A fitted model's guesses for known or invented materials (not first-principles results).

ML-r2SCAN run on Au5LaZn in Pnma finished: single-crystal elastic constant C44 = 24.3 GPa